Estimates, from a fitted model

For each compound: ML-estimated band gap [eV]; ML-estimated mean atomic volume [Å³]; ML-estimated point of fusion [kelvins]; ML-estimated ε_0
Lu2NdSb2BO11: 4.26, 12.29, 1859, 14.3
Cs4Tl0.95Rb0.05S4HO0.5: 2.04, 33.0, 724, 8.5
Mg0.95Cr0.05O: 5.13, 9.41, 2734, 10.3
Cs2SmTlCl6 [Fm-3m]: 4.44, 36.0, 957, 12.4
Ba2TaAs3: 0.62, 30.7, 1673, 17.5
Cd0.84Fe0.16O: 2.03, 13.00, 1477, 15.8
Rb2Pb0.89Eu0.11I5.95: 1.54, 44.9, 711, 9.5
InCuTe1.95Se0.05 [I-42d]: 0.96, 29.5, 1048, 12.4
Rb2V0.92Nb0.08CuS4: 1.86, 26.8, 1075, 7.8
LaB(SbSe4)2: 1.37, 27.0, 955, 17.6
Cs2YHCl6: 6.89, 30.6, 872, 7.3
Ga(SbO3)3: 3.65, 11.20, 1580, 12.3
Cd9Hg3As4Se4Cl10: 2.33, 26.3, 854, 13.2
NaAgGe4O9 [Pca2_1]: 3.53, 13.08, 1161, 9.5
I2O7: 3.11, 14.39, 465, 7.6
ordered MnSe0.25S0.75: 2.98, 21.5, 1667, 10.3